Estimated by a model fitted to DFT

ML-r2SCAN+rVV10 run on P63/mmc Ru(0001) on Pm-3m BaZrO3(110) (remark: this method failed a lab check: work of separation) finished: W_sep = 1.6 J m-2
ML-r2SCAN+rVV10 run on tetragonal Hf3Te2 (001) covered by orthorhombic Zr3AlN (021) finished: W_sep = 1.45 J m-2
ML-r2SCAN+rVV10 run on cubic Rb2TeCl6 (100) covered by orthorhombic CaSO4 (010) finished: W_sep = 0.35 J m-2
ML-r2SCAN+rVV10 run on Fd-3m YPt2(110) on Fm-3m HgPo(110) finished: W_sep = 2.14 J m-2
ML-r2SCAN+rVV10 run on X1-La2SiO5 (010) covered by monoclinic Pt5Se4 (001) (remark: this method failed a lab check: work of separation) finished: W_sep = 0.69 J m-2
ML-r2SCAN+rVV10 run on fcc Au (110) covered by bcc Li (111) finished: W_sep = 3.09 J m-2
ML-r2SCAN+rVV10 run on rhombohedral CaMgC2O6 (10-14) covered by orthorhombic MoP2 (010) (remark: this method failed a lab check: work of separation) finished: W_sep = 0.32 J m-2
ML-r2SCAN+rVV10 run on orthorhombic BaPdS2 (110) covered by monoclinic HfSe3 (001) finished: W_sep = 0.4 J m-2
ML-r2SCAN+rVV10 run on film of W (110) on KCl (001) (remark: this method failed a lab check: a work of adhesion's change between two substrates) finished: W_sep = 0.45 J m-2
ML-r2SCAN+rVV10 run on L21 Co2FeAl (110) covered by L12 HfIr3 (111) finished: W_sep = 4.62 J m-2
ML-r2SCAN+rVV10 run on Pm-3n V3Si(110) on P4/nmm TaMoN(001) finished: W_sep = 3.31 J m-2
ML-r2SCAN+rVV10 run on Im-3m Ta(100) on P4/mbm KAlF4(001) (remark: this method failed a lab check: work of separation) finished: W_sep = 0.2 J m-2